Properties predicted by machine learning for known or invented materials (not first-principles results):

Ag2Mg9Y (space group I41/amd) | ML-r2SCAN meta-GGA | reflectance (550 nm) 72.4 %